Estimates, from a fitted model

For each compound: ML-estimated electron work function [eV]; ML-estimated bulk modulus B [GPa]
TmPS4 = 5.19 43.7
TiFe2Mn2 = 4.24 171
TlAlBr4 = 4.94 10.9
CH6NSiCl3 = 4.96 8.8
R3m NiS0.3Te0.7 = 4.82 86
Cu0.973Cs0.027I = 5.59 34.1
PbPdSF = 4.71 69
P0.0336Sb0.8064Te = 4.84 35.3
Mn2SnCBr3O5 = 5.14 31.5
C4CdCuN4Se4 = 5.08 14.7
R-3m Y2P = 3.08 76
NTe2 = 4.76 25.8
La10Dy3Ru4 = 2.80 43.4
Pm-3m La0.6Sr0.4Pt6 = 4.60 189
MnBi1.96Sb0.04Te4 = 4.47 28.7
Ga2AsSe3 = 5.04 37.9
MoF2 = 5.08 57
CrHgS2 = 4.96 57
TlBi0.38Sb0.62Te2 = 4.77 35.2
AuH5CI3N2 = 4.94 11.3
P63mc Zn2Ge = 4.41 71
Sr3MgS = 2.69 27.6
Pb3Se4 = 4.87 36.5
SIr6 = 5.50 304
FeH5CN2O3 = 4.69 31.3
Nb2GeTe4 = 4.48 52
cesium hexabromoselenate = 5.08 14.1
Pm-3m Nd0.92Pr0.08Cd = 3.43 50
Ti1.28Tl1.72CdSe4 = 4.67 31.6
Cs3NiAg3O4 = 3.44 29.4
In0.4Si0.6 = 4.27 66
Pr2NBr3 = 4.30 39.7